Learned estimates of DFT results for real and hypothetical materials.

When the cubic AcH2(111)/orthorhombic Ag2BaSnS4(001) interface is calculated with ML-r²SCAN+rVV10 with HSE06 band edges (remark: this method failed a lab check), the Schottky barrier height for electrons is 0.2 eV.
When Al4AsS8 in F-43m is calculated with ML-r2SCAN, the intraband plasma frequency is 1.8 eV.
When a neutral O monovacancy in ZrTi6V2O16 (zirconium titanium vanadium oxide) in P6_3 (oxygen-rich environment) is calculated with ML-HSE06, the formation enthalpy is 5.7 eV.
When the (310) face of LaAl7In2Pt2 intermetallic in P4/mbm is calculated with ML-r2SCAN, the work function φ is 4.0 eV.
When ordered CdTe0.5Se0.5 in P-4m2 is calculated with ML-r²SCAN+rVV10, without spin-orbit coupling, over all directions, the average electron effective mass is 0.10 m0.
When Ga2HfO5 (gallium hafnium oxide) in R32 is calculated with ML-r2SCAN (remark: without LO-TO splitting), the highest optical phonon frequency at Γ is 782 cm-1.
We ran ML-r²SCAN with HSE06 band edges on W on Nb's site in InNbO4 in P2/c (remark: further charges may be stable) and found that its (+1/0) level relative to the valence band maximum is 3.9 eV.
We ran ML-r2SCAN on ZnC4O4·2H2O in C2/c and found that its average electron effective mass is 5 m0.
We ran ML-r²SCAN with HSE06's shift on amorphous (SnO2)0.69(MgO)0.31 (remark: a learned potential made the glass; this method failed a lab check) and found that its estimated optical gap E_opt from Tauc extrapolation is 2.6 eV.
We ran ML-r2SCAN on the (100) face of CaMgCu intermetallic in P2_1/c and found that its work function φ is 2.8 eV.
We ran ML-r²SCAN+rVV10 on Li3MnTl3Te4 (lithium manganese thallium telluride) in Ibam and found that its average electron effective mass is 0.6 m0.
When YScTeO6 in P312 is calculated with ML-HSE06, the estimated bandgap is 5.2 eV.
When a hexagonal WC(10-10)/chalcopyrite CaGeN2(101) junction is calculated with ML-r²SCAN+rVV10 (remark: this method failed a lab check), the work of separation W_sep is 1.8 J m-2.
When the LaGa0.75Sc0.25O3/Ba0.5Ca0.5Hf0.75Ge0.25O3 heterojunction, strained to BaTi0.25Ge0.75O3 (001) is calculated with an ML model of a dielectric-dependent hybrid + spin-orbit coupling (remark: this method failed a lab check), the conduction band step from LaGa0.75Sc0.25O3 to Ba0.5Ca0.5Hf0.75Ge0.25O3 is -0.6 eV.
We ran ML-r2SCAN on TbVO8Se2 in P2_1/m and found that its elastic shear modulus is 34 GPa.
When GdAg2Al2 in I4/mmm is calculated with ML-r2SCAN, the intraband plasma frequency is 5.3 eV.
We ran ML-r2SCAN on an amorphous SiO2–HfO2 dielectric stack incorporating a layer of Nd–C–O with cation fractions of 75% Nd and 25% C (remark: a learned potential made the glass; this method failed a lab check; the HfO2 is largely crystalline) and found that its Vt shift is -0.53 V.
When RaSnSb3 (radium tin antimonide) in P2_12_12_1 is calculated with ML-r²SCAN+rVV10, the average electron effective mass is 0.3 m0.
When ScW5Mo6 intermetallic in R-3m is calculated with ML-r2SCAN, the estimated bandgap is 0.0 eV.
We ran ML-r2SCAN on the (010) surface of Ti10Ge3As3 in Pc and found that its specific surface energy is 1.8 J m-2.
We ran ML-HSE06 on Nb2MnSb3Te11 in Cc and found that its estimated bandgap is 0.0 eV.
When amorphous Al0.51Si0.35La0.14O0.963N0.474 is calculated with ML-r2SCAN (remark: a learned potential made the glass), the formation energy per atom (ΔEf) is -2.5 eV per atom.
When amorphous Fe94In6 oxide is calculated with ML-r²SCAN+rVV10 (remark: a learned potential made the glass), the ρ is 5.3 g cm⁻³.
When a fcc Th(110)/PbFCl-type BaHCl(001) junction is calculated with ML-r²SCAN+rVV10 (remark: this method failed a lab check), the work of separation W_sep is 0.5 J m-2.